Output of a DFT surrogate:

When VRb3O3Se (P21/m, no. 11) is calculated with ML-r2SCAN + SOC, the r2SCAN+SOC band gap is 3.2 eV.
When RbNiTiF7 (Cmcm) is calculated with ML-r2SCAN+U, the E(next same-spin CB) − E(lowest CB) is 0.0 eV.
When IrSr4 (I41/amd, no. 141) is calculated with ML-r2SCAN meta-GGA, the predicted SOC-corrected band gap is 0.0 eV.
We ran ML-r2SCAN meta-GGA on Ta3In2Ni12B3 (F-43m) and found that its magnetic transition temperature (MFA) is 20 K.
We ran ML-r2SCAN+U on PdAlSiO5 (P1) and found that its m*_DOS (electrons) is 10 m0.
We ran ML-r2SCAN meta-GGA on Ag2Y2TeS3 (P21, no. 4) and found that its specific heat at constant volume at 298 K is 0.30 J g⁻¹ K⁻¹.
When InHg2TlBr4 (P1, no. 1) is calculated with ML-r2SCAN+rVV10 shifted to the HSE06 gap, the predicted onset energy in excess of the band gap E_g is 0.26 eV.
We ran ML-r2SCAN+U on La4MgMn3Hg5O20 (P-1) and found that its m*_DOS (electrons) is 5 m0.